## Cu-Rh-Pb compound Cu6RhPb (space group R-3m, No. 166)
ML-r2SCAN results
free-carrier plasma frequency: 5.09 eV

## amorphous Bi77Al23 oxide
ML-r²SCAN+rVV10 results
remark: a learned potential made the glass
formation energy: -1.72 eV per atom